1. amorphous Hf–Al–O–N (32.7 at.% Hf, 7.2 at.% Al, 28.3 at.% O and 31.9 at.% N): ML-r²SCAN+rVV10 (remark: a learned potential made the glass) elastic modulus 168 GPa
2. amorphous Hf₂₄.₄Nb₅.₂Zr₂.₉O₆₇.₅: ML-r²SCAN+rVV10 (remark: a learned potential made the glass) elastic modulus 139 GPa